ML-HSE06 + SOC predicts that the GaAs–GaAs0.3125P0.6875 heterointerface, coherently strained to (001)-oriented InP (remark: this method failed a lab check) has a conduction band offset E_c(second layer) − E_c(first layer) of 0.21 eV.